Learned estimates of DFT results for known or invented materials (not first-principles results)

ML-r2SCAN run on CrTaO4 [Pmc21, orthorhombic], neutral Ta vacancy defect (VTa), Ta-rich finished: formation enthalpy = 12.8 eV
ML-r²SCAN+rVV10 run on LaAg2As2 [I4/mmm, tetragonal], neutral Ag vacancy defect (VAg), Ag-rich finished: formation enthalpy = 0.1 eV
ML-r2SCAN run on LiTe4Ir2Au [Amm2, orthorhombic], neutral Ir vacancy defect (VIr), Ir-rich finished: formation enthalpy = 0.7 eV
ML-r²SCAN+U run on Ca2CoO3 [C2/c, monoclinic], neutral Co vacancy defect (VCo), Co-rich finished: formation enthalpy = 2.5 eV
ML-r2SCAN run on Al2S [Pbcm, orthorhombic], neutral S vacancy defect (VS), S-rich finished: formation enthalpy = 3.0 eV
ML-r2SCAN run on In2V2O7 [C2/m, monoclinic], neutral vanadium vacancy defect (Va_V), V-rich finished: formation enthalpy = 5.8 eV
ML-r2SCAN run on CaRuF6 [R-3], neutral Ca vacancy, Ca-rich finished: formation enthalpy = 9.4 eV
ML-r2SCAN run on PtTlPb [P4/mbm, tetragonal], neutral Pb vacancy defect (VPb), Pb-rich finished: formation enthalpy = 1.2 eV
ML-r2SCAN run on Zr3MgN2 [Cmcm], neutral N vacancy, N-rich finished: formation enthalpy = 4.0 eV
ML-r²SCAN+rVV10 run on LiCaAs [F-43m, cubic], neutral Li vacancy defect (VLi), Li-rich finished: formation enthalpy = 2.1 eV
ML-r2SCAN run on fcc Sc, neutral single vacancy (VSc), Sc-rich finished: formation enthalpy = 1.8 eV
ML-r2SCAN run on Nb2PdSn [Fm-3m, cubic], neutral Sn vacancy defect (VSn), Sn-rich finished: formation enthalpy = 2.6 eV
ML-r2SCAN run on V2IrO6 [P42/mnm], neutral O vacancy, O-rich finished: formation enthalpy = 3.4 eV
ML-r2SCAN run on ZrPd5Au6 [Cmmm, orthorhombic], neutral Zr vacancy defect (VZr), Zr-rich finished: formation enthalpy = 3.7 eV
ML-r2SCAN run on Cs5O [Cmmm], neutral O vacancy, O-rich finished: formation enthalpy = 3.4 eV
ML-r2SCAN run on Rh2FeHf [Fm-3m, cubic], neutral Fe vacancy defect (VFe), Fe-rich finished: formation enthalpy = 0.7 eV
ML-r2SCAN run on Cu2ZnSiS4 [Pmn21, orthorhombic], neutral Cu vacancy defect (VCu), Cu-rich finished: formation enthalpy = 0.4 eV
ML-r2SCAN run on Zr3O [P312, trigonal], neutral O vacancy defect (VO), O-rich finished: formation enthalpy = 6.2 eV
ML-r²SCAN+U run on CoInGa2O6 [C2/c, monoclinic], neutral O vacancy defect (VO), O-rich finished: formation enthalpy = 3.8 eV
ML-r²SCAN+rVV10 run on Ag2MgSnTe2S2 [C2, monoclinic], neutral S vacancy defect (VS), S-rich finished: formation enthalpy = 1.9 eV
ML-r2SCAN run on Mg4PdIn2 [Cmmm, orthorhombic], neutral Mg vacancy defect (VMg), Mg-rich finished: formation enthalpy = 0.8 eV
ML-r²SCAN+rVV10 run on Y2CoSb [Pnma], neutral Y vacancy, Y-rich finished: formation enthalpy = 2.6 eV
ML-LDA run on GaAl4N3 [P63/mmc, hexagonal], neutral N vacancy defect (VN), N-rich finished: formation enthalpy = 4.1 eV
ML-r2SCAN run on CeAu2Al [Fm-3m], neutral Al vacancy, Al-rich finished: formation enthalpy = 1.4 eV